Estimates for ideal, clean interfaces

Within surrogate r²SCAN+rVV10, a niobium(110)/platinum(110) stack is found to have an interfacial work of separation of 5.57 J m-2.